Q: What does ML-r2SCAN+rVV10 with HSE06 band edges give for Sr(001) on Sc2Si2O7(110) (thortveitite structure)?
A: The Φ_Bn is 0.90 eV.

Task: estimate the ML-r²SCAN result for the ZnO (0001̄)–LaS interface.
Answer: interfacial energy -2.07 J m-2

Task: estimate the ML-r²SCAN result for a (021)-oriented surface of ordered Zr₀.₅Ti₁.₅Cu in Pbcn.
Answer: E_vac − E_F 3.74 eV

Task: estimate the ML-HSE result for a (111)-oriented surface of InTaO₄ in Pbcn (from the bulk band edges).
Answer: ionisation energy 8.42 eV